## Ba8HgNi7F32 in P1
ML-r2SCAN+U+rVV10 results
remark: without LO-TO splitting
highest zone-center phonon frequency: 502 cm⁻¹